Values estimated by a neural network for known or invented materials:

Calculations on orthorhombic Ta$_{3}$I$_{7}$(001)/hexagonal MoC(10$\bar{1}$0) with ML-r2SCAN+rVV10 yield a shortest distance across of 3.06 Å.
With ML-r2SCAN+rVV10, we obtain for rhombohedral RbDyO$_{2}$(0001)/hexagonal ZnO(0001)A, lattice match 2 a shortest distance across of 2.84 Å.
Calculations on mullite-type Bi$_{2}$Al$_{4}$O$_{9}$(001)/orthorhombic perovskite YScO$_{3}$(001) with ML-r2SCAN+rVV10 yield a shortest distance across of 2.14 Å.
Calculations on face-centered cubic Al(110)/kesterite-type Cu$_{2}$ZnGeTe$_{4}$(001) with ML-r2SCAN+rVV10 yield a shortest distance across of 2.46 Å.
Calculations on polar orthorhombic ZrO$_{2}$(100)/cubic TbNiSb(100) with ML-r2SCAN+rVV10 yield a shortest distance across of 1.92 Å.
Calculations on Pnma SrSnO3(010) on Pmmn Cu3Sn(100) with ML-r2SCAN+rVV10 yield a shortest distance across of 2.06 Å.
Calculations on Pbca ZnAs(100) on Pbca HfO2(010) with ML-r2SCAN+rVV10 yield a shortest distance across of 1.97 Å.
With ML-r2SCAN+rVV10, we obtain for trigonal La$_{2}$O$_{3}$(0001)/trigonal MgO$_{2}$H$_{2}$(0001) a shortest distance across of 1.70 Å.
With ML-r2SCAN+rVV10, we obtain for orthorhombic IrSi(011)/CaF2-type NiSi$_{2}$(110) a shortest distance across of 2.28 Å.
Calculations on tetragonal MgH$_{2}$(100)/stannite-type Cu$_{2}$CdGeTe$_{4}$(110) with ML-r2SCAN+rVV10 yield a shortest distance across of 1.60 Å.
With ML-r2SCAN+rVV10, we obtain for Fm-3m Ac(111) on Pm-3m KHgF3(110) a shortest distance across of 2.27 Å.
Calculations on rutile-type IrO$_{2}$(110)/tetragonal Bi$_{2}$O$_{2}$Se(103) with ML-r2SCAN+rVV10 yield a shortest distance across of 2.01 Å.
Calculations on tetragonal Sr$_{2}$Nb$_{5}$O$_{9}$(001)/rhombohedral YOF(0001) with ML-r2SCAN+rVV10 yield a shortest distance across of 2.29 Å.
Calculations on P4/nmm PrSF(001) on Cmc21 Al4CO4(010), fit 2 with ML-r2SCAN+rVV10 yield a shortest distance across of 2.21 Å.
With ML-r2SCAN+rVV10, we obtain for orthorhombic MgSiN$_{2}$(010)/orthorhombic antiperovskite Ba$_{3}$GeO(010) a shortest distance across of 1.72 Å.
With ML-r2SCAN+rVV10, we obtain for Fd-3m CoAl2O4(110) on Pca21 ZrO2(210) a shortest distance across of 1.82 Å.
With ML-r2SCAN+rVV10, we obtain for orthorhombic SrSn(111)/tetragonal Ba$_{2}$HfS$_{4}$(001) a shortest distance across of 2.83 Å.
With ML-r2SCAN+rVV10, we obtain for cubic SrTiO$_{3}$(110)/cubic BaTe(100) a shortest distance across of 2.63 Å.
With ML-r2SCAN+rVV10, we obtain for NaCl-type NaI(110)/trigonal HfSe$_{2}$(0001) a shortest distance across of 3.42 Å.
Calculations on orthorhombic Rb$_{2}$PtS$_{2}$(001)/face-centered cubic Au(111) with ML-r2SCAN+rVV10 yield a shortest distance across of 3.36 Å.
With ML-r2SCAN+rVV10, we obtain for Pa-3 PtAs2(100) on Fm-3m LiF(100) a shortest distance across of 3.00 Å.
With ML-r2SCAN+rVV10, we obtain for B1 HoAs(100)/CsCl-type TbMg(100) a shortest distance across of 2.84 Å.
With ML-r2SCAN+rVV10, we obtain for F-43m YPtSb(100) on Pm-3m CaGeO3(100) a shortest distance across of 2.18 Å.
With ML-r2SCAN+rVV10, we obtain for Pm-3m TmMg(100) on P4/nmm Ta2Se(001) a shortest distance across of 2.71 Å.